A machine-learned model estimated all of the following values to approximate the stated functional; they are not calculations or measurements. Some random noise has been added.

The short answer is that the ML-predicted HSE binding energy for neutral defects (positive if bound) for P on O's site next to interstitial Ta in wurtzite ZnO (P63mc) is 2.56 eV.
Going by ML-predicted HSE, the pairing energy (positive means attraction) for neutral pair from neutral constituents for a nearest-neighbor P_C–Zr_i pair in 4H-CSi should be 1.0 eV.
In ML-predicted HSE, the binding energy (positive if they attract) (between neutral defects) associated with interstitial Cu next to interstitial Mo in anatase TiO2 (I41/amd) is about -0.08 eV.
ML-predicted HSE predicts the binding energy of the complex (> 0 is attractive) for neutral pair from neutral constituents for a H–Si defect pair (H_As–Si_Ga) in CuAu-I ordered InGaAs2 (P-4m2, alloy in an ordered configuration) to be about 0.5 eV.
In the case of the Ru-Se pair (RuAl–SeN) in aluminium nitride, the complex binding energy (neutral defects, positive if bound) from ML-predicted HSE is 2.0 eV.
The table lists the ML-predicted HSE binding energy (positive if they attract) (between neutral defects) for Br on As's site next to Sb on Ga's site in zinc-blende GaAs (F-43m) as 1.16 eV.
At the ML-predicted HSE level, the binding energy (positive = bound) for neutral pair from neutral constituents for O-site N complexed with La-site Sc in rhombohedral LaAlO3 (R-3c) is 0.7 eV.
